Neural-network predictions for known or invented materials (not first-principles results)

Task: estimate the ML-B3LYP result for Dy2ScN3 [P-3m1] (remark: without LO-TO splitting).
Answer: maximum zone-center phonon frequency (no LO-TO splitting) 579 cm^-1

Task: estimate the ML-r2SCAN+rVV10 result for CaMnSe2 [P21/c] (remark: without LO-TO splitting).
Answer: maximum zone-center phonon frequency (no LO-TO splitting) 250 cm^-1

Q: What does ML-HSE06 give for Na2BaSiSe4 [I-42m] (remark: without LO-TO splitting)?
A: The maximum zone-center phonon frequency (no LO-TO splitting) is 394 cm^-1.

Task: estimate the ML-r2SCAN result for MgHfN2 [P-62m] (remark: without LO-TO splitting).
Answer: maximum zone-center phonon frequency (no LO-TO splitting) 672 cm^-1

Task: estimate the ML-r2SCAN result for barium selenide [F-43m] (remark: without LO-TO splitting).
Answer: maximum zone-center phonon frequency (no LO-TO splitting) 134 cm^-1

Q: What does ML-r2SCAN+rVV10 give for FrYHgSe3 [Cmcm] (remark: without LO-TO splitting)?
A: The maximum zone-center phonon frequency (no LO-TO splitting) is 207 cm^-1.

Q: What does ML-r2SCAN+rVV10 give for Tl2Po3 [P-1] (remark: without LO-TO splitting)?
A: The maximum zone-center phonon frequency (no LO-TO splitting) is 117 cm^-1.

Task: estimate the ML-r2SCAN+rVV10 result for SrMg3CCl12 [P21] (remark: without LO-TO splitting).
Answer: maximum zone-center phonon frequency (no LO-TO splitting) 807 cm^-1

Q: What does ML-r2SCAN+U give for Ca2MnSO6 [Pmna] (remark: without LO-TO splitting)?
A: The maximum zone-center phonon frequency (no LO-TO splitting) is 946 cm^-1.

Q: What does ML-r2SCAN give for KIrCl6 [R-3] (remark: without LO-TO splitting)?
A: The maximum zone-center phonon frequency (no LO-TO splitting) is 357 cm^-1.

Task: estimate the ML-r2SCAN+rVV10 result for SrZrTi10BN2 [P-1] (remark: without LO-TO splitting).
Answer: maximum zone-center phonon frequency (no LO-TO splitting) 636 cm^-1

Task: estimate the ML-r2SCAN result for NaTbSe2 [I41/amd] (remark: without LO-TO splitting).
Answer: maximum zone-center phonon frequency (no LO-TO splitting) 183 cm^-1

Q: What does ML-r2SCAN+rVV10 give for WMo2Se6 [P-6m2] (remark: without LO-TO splitting)?
A: The maximum zone-center phonon frequency (no LO-TO splitting) is 361 cm^-1.

Q: What does ML-r2SCAN give for Cs2Li4V3Ag3O12 [P-1] (remark: without LO-TO splitting)?
A: The maximum zone-center phonon frequency (no LO-TO splitting) is 885 cm^-1.

Q: What does ML-r2SCAN give for BaAcHfN3 [P21/m] (remark: without LO-TO splitting)?
A: The maximum zone-center phonon frequency (no LO-TO splitting) is 646 cm^-1.

Q: What does ML-r2SCAN give for NbCr2NiTe9 [P21/m] (remark: without LO-TO splitting)?
A: The maximum zone-center phonon frequency (no LO-TO splitting) is 253 cm^-1.

Q: What does ML-r2SCAN+rVV10 give for KRbBaSrV2O8 [Pnma] (remark: without LO-TO splitting)?
A: The maximum zone-center phonon frequency (no LO-TO splitting) is 914 cm^-1.

Task: estimate the ML-r2SCAN+rVV10 result for BaTbCsTe3 [Cmcm] (remark: without LO-TO splitting).
Answer: maximum zone-center phonon frequency (no LO-TO splitting) 144 cm^-1

Task: estimate the ML-r2SCAN+rVV10 result for KTa18Al4Bi4 [F4132] (remark: without LO-TO splitting).
Answer: maximum zone-center phonon frequency (no LO-TO splitting) 306 cm^-1

Q: What does ML-r2SCANh give for In4Bi2TeS6 [P-43m] (remark: without LO-TO splitting)?
A: The maximum zone-center phonon frequency (no LO-TO splitting) is 287 cm^-1.

Q: What does ML-r2SCANh give for BeGa2O4 [P21/c] (remark: without LO-TO splitting)?
A: The maximum zone-center phonon frequency (no LO-TO splitting) is 957 cm^-1.

Q: What does ML-r2SCAN give for CaNi2P2 [I4/mmm] (remark: without LO-TO splitting)?
A: The maximum zone-center phonon frequency (no LO-TO splitting) is 380 cm^-1.

Task: estimate the ML-HSE06 result for Ho2SrGeO6 [Pca21] (remark: without LO-TO splitting).
Answer: maximum zone-center phonon frequency (no LO-TO splitting) 795 cm^-1

Task: estimate the ML-r2SCAN result for KBaRuH6 [Pmn21] (remark: without LO-TO splitting).
Answer: maximum zone-center phonon frequency (no LO-TO splitting) 1901 cm^-1

Q: What does ML-r2SCAN give for CaGeN2 [I-42d] (remark: without LO-TO splitting)?
A: The maximum zone-center phonon frequency (no LO-TO splitting) is 777 cm^-1.

Task: estimate the ML-r2SCAN result for K2GaAlSn4 [Cc] (remark: without LO-TO splitting).
Answer: maximum zone-center phonon frequency (no LO-TO splitting) 287 cm^-1

Task: estimate the ML-r2SCAN result for CsC4O2N2H3S [C2/m] (remark: without LO-TO splitting).
Answer: maximum zone-center phonon frequency (no LO-TO splitting) 3326 cm^-1

Q: What does ML-r2SCAN give for octalithium silicate [P63cm] (remark: without LO-TO splitting)?
A: The maximum zone-center phonon frequency (no LO-TO splitting) is 929 cm^-1.

Q: What does ML-r2SCAN give for Ni2Al2O5 [Pna21] (remark: without LO-TO splitting)?
A: The maximum zone-center phonon frequency (no LO-TO splitting) is 803 cm^-1.

Q: What does ML-r2SCAN give for Ga2SiTe [I-42d] (remark: without LO-TO splitting)?
A: The maximum zone-center phonon frequency (no LO-TO splitting) is 413 cm^-1.

Q: What does ML-r2SCAN give for Ag2Re2O7 [P-1] (remark: without LO-TO splitting)?
A: The maximum zone-center phonon frequency (no LO-TO splitting) is 946 cm^-1.

Task: estimate the ML-r2SCAN result for Na5Li2Ti3AlO11 [P1] (remark: without LO-TO splitting).
Answer: maximum zone-center phonon frequency (no LO-TO splitting) 823 cm^-1